| Crystal | Symmetry | Case | Theory | Remark | Result |
|---|---|---|---|---|---|
| Li2Cu2O3 | #15 | Cu self-interstitial (Cu_i), optimal growth conditions for forming the defect | ML-r2SCAN with HSE06 band edges | further charges may be stable | formation energy with Fermi level in mid gap 2.31 eV |
| AlF3 | #129 | H interstitial defect (H_i), optimal growth conditions for forming the defect | ML-r2SCAN with HSE06 band edges | further charges may be stable | formation energy with Fermi level in mid gap 1.87 eV |
| Cu7GaAl6O14 | #176 | substitutional C on the O site (CO) | an ML model of the study of a defect (r2SCAN, against HSE06's band edges, with one trapped carrier's self-interaction removed) | further charges may be stable | defect's formation energy in mid-gap, under the growth that favours it 6.81 eV |
| La6WO12 | R-3 | Br on O's site, in the growth that favours it most | ML-r2SCAN with HSE06 band edges | further charges may be stable | formation energy with Fermi level in mid gap 1.10 eV |
| CaYCuTeSe2 | Cmcm | interstitial H, in the growth that favours it most | ML-r2SCAN+rVV10 with HSE06 band edges | further charges may be stable | formation energy with Fermi level in mid gap 1.91 eV |
| MgY2O4 | #227 | H interstitial defect (H_i) | an ML model of the study of a defect (r2SCAN, against HSE06's band edges) | further charges may be stable | defect's formation energy in mid-gap, under the growth that favours it 0.82 eV |
| Mg3Te2Se | #166 | substitutional As on the Se site (AsSe), optimal growth conditions for forming the defect | ML-r2SCAN+rVV10 with HSE06 band edges | further charges may be stable | formation energy with Fermi level in mid gap 0.25 eV |
| C24H38N8O8 | P-1 | interstitial O, in the growth that favours it most | ML-r2SCAN with HSE06 band edges | further charges may be stable | formation energy with Fermi level in mid gap 1.71 eV |
| SrMg2N2 | #140 | Sr self-interstitial (Sr_i), optimal growth conditions for forming the defect | ML-r2SCAN with HSE06 band edges | further charges may be stable | formation energy with Fermi level in mid gap 3.77 eV |
| BiIn3S4 | #9 | substitutional Pm on the Bi site (PmBi), optimal growth conditions for forming the defect | ML-r2SCAN+rVV10 with HSE06 band edges | further charges may be stable | formation energy with Fermi level in mid gap 0.34 eV |
| melilite-type Ba2ZnGe2O7 | - | substitutional Ir on the Ge site (IrGe), optimal growth conditions for forming the defect | ML-r2SCAN with HSE06 band edges | further charges may be stable | formation energy with Fermi level in mid gap 1.69 eV |
| C24H24CoN6O4 | #2 | C vacancy defect (VC), optimal growth conditions for forming the defect | ML-r2SCAN with HSE06 band edges | further charges may be stable | formation energy with Fermi level in mid gap 1.07 eV |
| CsTbZnSe3 | #63 | substitutional vanadium on the Zn site, optimal growth conditions for forming the defect | ML-r2SCAN+rVV10 with HSE06 band edges | further charges may be stable | formation energy with Fermi level in mid gap 0.72 eV |
| Al2Fe2GeS4 | Pnma | Zr on Ge's site, in the growth that favours it most | ML-r2SCAN+rVV10 with HSE06 band edges | further charges may be stable | formation energy with Fermi level in mid gap 2.98 eV |
| Ge4Te3Se | R3m | Re on Ge's site, in the growth that favours it most | ML-r2SCAN+rVV10 with HSE06 band edges | further charges may be stable | formation energy with Fermi level in mid gap 1.83 eV |
| MgHg3Te4 | Pmn21 | Mg vacancy, in the growth that favours it most | ML-r2SCAN+rVV10 with HSE06 band edges | further charges may be stable | formation energy with Fermi level in mid gap 1.00 eV |